Machine-learning estimates, not calculations

zincite (zinc monoxide), interstitial Cr neighboring a Si atom occupying a Zn lattice site (Cr_{i}–Si_{Zn}) / ML-HSE / binding energy (positive if they attract) (Si_Zn(+2) + Cr_i(0) + e⁻ → Si_Zn–Cr_i(+1)) 0.19 eV